Machine-learning estimates for materials that may not exist (not calculations).

| formula | space group | case | theory | remark | result |
|---|---|---|---|---|---|
| YSe/H-terminated diamond (111) contact | - | - | ML-r²SCAN with HSE06 band edges | this method failed a lab check | Schottky barrier Φ_n 4.3 eV |
| amorphous germanium-antimony-tellurium (29 at.% Ge, 34 at.% Sb and 37 at.% Te) | - | - | ML-r²SCAN+rVV10 | a learned potential made the glass | E 29 GPa |
| ε-Ni3N (10-11)/orthorhombic Si2CN4 (100) | - | - | ML-r²SCAN+rVV10 | this method failed a lab check | work of separation per unit area 2.0 J m-2 |
| Sb (0001) deposited on YF3 (010) (β-YF3 structure) | - | - | ML-r²SCAN+rVV10 with HSE06 band edges | - | Schottky barrier Φ_n 4.0 eV |
| Cl4 Cu1 O10 Pt3 S3 Se1 | P-1 | - | ML-r²SCAN+U | - | formation enthalpy -0.9 eV atom⁻¹ |
| amorphous Ba49La26Ge25 oxide | - | - | ML-DFT (r2SCAN) | a learned potential made the glass | static relative permittivity ε_r 16 |
| β-AlGaO3/β-Al0.5In0.25Ga1.25O3 on β-Al0.75Ga1.25O3(−201) | - | - | an ML model of a dielectric-dependent hybrid + spin-orbit coupling | this method failed a lab check | conduction-band offset (β-Al0.5In0.25Ga1.25O3 minus β-AlGaO3) -0.6 eV |
| Ho2Os2Al | Immm | (112) surface | ML-DFT (r2SCAN) | - | E_surf 1.6 J m-2 |
| amorphous cobalt-titanium-silicon (19 at.% Co, 11 at.% Ti and 70 at.% Si) | - | - | ML-DFT (r2SCAN) | a learned potential made the glass; the modulus is about 15% above a fully relaxed glass's | E 137 GPa |
| Ge2 Ni1 Rh1 | P2_1/m | - | ML-DFT (r2SCAN) | - | formation enthalpy -0.4 eV atom⁻¹ |
| monoclinic HfZrO4 (10-2) [ferroelectric hafnia (210)]/monoclinic YNbO4 (22-1) | - | - | ML-r²SCAN+rVV10 | this method failed a lab check | work of separation per unit area 2.4 J m-2 |
| Bi2 Sb1 Y4 | I-42d | - | ML-r²SCAN+rVV10 | - | formation enthalpy -1.0 eV atom⁻¹ |